Surrogate-model predictions

[estimated HSE06] monoclinic HfO2, B on Hf's site next to interstitial Li (remark: shallow levels aren't counted): -1/-2 ionization level above the VBM = 5.12 eV